Approximate values from a learned model for materials that may not exist (not first-principles results)

ML-r2SCAN+rVV10 run on C24H23BrO3 (P1, #1) finished: electron effective mass m* = 9.3 mₑ
ML-r2SCAN+U run on CuBeFeF6 (P42nm) finished: electron effective mass m* = 7.3 mₑ
ML-r2SCAN+U run on Tc5Na7O12 (C2, #5) finished: electron effective mass m* = 12.1 mₑ
ML-r2SCAN+U run on Li2UMoO6 (R3m) finished: electron effective mass m* = 4.1 mₑ
ML-DFT (r2SCAN) run on BiCuLa2KTeO10 (Imma, #74) finished: electron effective mass m* = 1.31 mₑ
ML-DFT (r2SCAN) run on TcLu6Li5O15 (P-1, #2) finished: electron effective mass m* = 8.2 mₑ
ML-r2SCAN+U run on AlYRb2Si4O12 (C2/c, #15) finished: electron effective mass m* = 0.48 mₑ
ML-r2SCAN+U run on Na3MnP2O8 (Pbam, #55) finished: electron effective mass m* = 6.4 mₑ